# Properties predicted by machine learning for possibly hypothetical materials

With ML-r2SCAN meta-GGA, we obtain for RbFeAs4O12 (Cm) (at 300 K) a phonon thermal diffusivity of 0.69 mm²/s. With ML-r2SCAN+rVV10, we obtain for LaAl3Te6 (P2/c) (at 300 K) a phonon thermal diffusivity of 0.83 mm²/s. Calculations on MgCl2 (magnesium dichloride) (I41/acd) (at 300 K) with ML-r2SCAN+rVV10 yield a phonon thermal diffusivity of 1.80 mm²/s. With ML-r2SCAN meta-GGA, we obtain for Ba2BiNaO6 (Fm-3m) (at 300 K) a phonon thermal diffusivity of 0.69 mm²/s. Calculations on C5H9GdN2O8 (C2221) (at 300 K) with ML-r2SCAN+rVV10 yield a phonon thermal diffusivity of 0.53 mm²/s. With ML-r2SCAN meta-GGA, we obtain for RbBeNbO4 (P31c) (at 300 K) a phonon thermal diffusivity of 0.90 mm²/s. With ML-r2SCAN meta-GGA, we obtain for CsSi3As3 (Pbam) (at 300 K) a phonon thermal diffusivity of 1.80 mm²/s. Calculations on LaDy3Mg2Cd8S16 (P3m1) (at 300 K) with ML-r2SCAN+rVV10 yield a phonon thermal diffusivity of 1.97 mm²/s.